# ML estimates

Calculations on orthorhombic Cr$_3$Ni$_{10}$Rh$_3$ [Amm2, no. 38] with ML-r2SCAN yield a bare plasma frequency ω$_{pl}$ of 3.01 eV.
Calculations on rhombohedral Sc$_{19}$Ge$_5$Te$_6$Rh$_9$ [R$\bar{3}$, no. 148] with ML-r2SCAN yield a bare plasma frequency ω$_{pl}$ of 1.52 eV.
Calculations on tetragonal SiIr$_5$Sc$_4$ [P4/mmm, no. 123] with ML-r2SCAN yield a bare plasma frequency ω$_{pl}$ of 4.02 eV.
With ML-r2SCAN, we obtain for tetragonal Ca$_2$Pd$_3$SnP$_4$ [P$\bar{4}$m2, no. 115] a bare plasma frequency ω$_{pl}$ of 3.54 eV.
Calculations on rhombohedral SrRhZnGa [R3m, no. 160] with ML-r2SCAN yield a bare plasma frequency ω$_{pl}$ of 5.05 eV.
Calculations on tetragonal Hf$_3$Cu$_4$ [I4/mmm, no. 139] with ML-r2SCAN yield a bare plasma frequency ω$_{pl}$ of 3.54 eV.
Calculations on orthorhombic ZrMn$_3$Ge$_7$ [Aea2, no. 41] with ML-r2SCAN yield a bare plasma frequency ω$_{pl}$ of 2.09 eV.
With ML-r2SCAN, we obtain for rhombohedral MgAg$_9$In$_2$ [R$\bar{3}$m, no. 166] a bare plasma frequency ω$_{pl}$ of 6.95 eV.
Calculations on tetragonal ordered Hf$_{0.5}$Zr$_{0.5}$NbGe [I4mm, no. 107] with ML-r2SCAN yield a bare plasma frequency ω$_{pl}$ of 4.23 eV.
With ML-r2SCAN, we obtain for La2PtFe3 [Fmmm] a bare plasma frequency ω$_{pl}$ of 2.20 eV.
Calculations on SrNaSi4 [P-3m1] with ML-r2SCAN, from the Fermi surface yield an average unscreened plasma frequency of 3.74 eV.
With ML-r2SCAN, we obtain for monoclinic Ba$_2$Sr$_8$In [C2/m, no. 12] a bare plasma frequency ω$_{pl}$ of 1.36 eV.
Calculations on orthorhombic Y$_3$Ni$_{12}$Sb [Pmma, no. 51] with ML-r2SCAN yield a bare plasma frequency ω$_{pl}$ of 2.34 eV.
With ML-r2SCAN, we obtain for Ba15VIn9Ir4 [Pmm2] a r2SCAN plasma frequency of 1.46 eV.
With ML-r2SCAN, we obtain for cubic TiMn$_2$ [Fd$\bar{3}$m, no. 227] a bare plasma frequency ω$_{pl}$ of 2.77 eV.
With ML-r2SCAN, we obtain for rhombohedral HfRh$_4$Sb$_3$ [R$\bar{3}$m, no. 166] a bare plasma frequency ω$_{pl}$ of 3.36 eV.
Calculations on orthorhombic Y$_6$Ga$_2$Al [Pnma, no. 62] with ML-r2SCAN yield a bare plasma frequency ω$_{pl}$ of 1.30 eV.
With ML-r2SCAN, we obtain for MnY2Al6 [P6/mmm, no. 191] a bare plasma frequency ω$_{pl}$ of 3.69 eV.
With ML-r2SCAN, we obtain for trigonal Sr$_3$Fe$_2$Ni$_{18}$Sb$_5$As$_3$ [P312, no. 149] a bare plasma frequency ω$_{pl}$ of 2.26 eV.
With ML-r2SCAN, we obtain for tetragonal NiAu$_4$Zn$_2$ [I4/mmm, no. 139] a bare plasma frequency ω$_{pl}$ of 6.03 eV.
With ML-r2SCAN, we obtain for YMgZn10 [Pmmm] a bare plasma frequency ω$_{pl}$ of 5.28 eV.
Calculations on hexagonal Sc$_3$Os$_3$AsP$_2$ [P$\bar{6}$2m, no. 189] with ML-r2SCAN yield a bare plasma frequency ω$_{pl}$ of 3.91 eV.
Calculations on tetragonal CaSc$_4$In$_5$ [P4/mmm, no. 123] with ML-r2SCAN yield a bare plasma frequency ω$_{pl}$ of 3.29 eV.
Calculations on Sc8Ti2Zr [C2/m] with ML-r2SCAN yield a bare plasma frequency ω$_{pl}$ of 1.61 eV.